Surrogate-model predictions (not simulated directly):

According to ML-r²SCAN, CrRh4AuGa2 (space group P4/mmm) has a plasma frequency ω_p of 2.9 eV.